Approximate values from a learned model for real and hypothetical materials (not simulated directly).

## Hf7SnO15 in P21, #4
ML-DFT (r2SCAN) results
electron-polaron mass m_pol: 5.5 m_0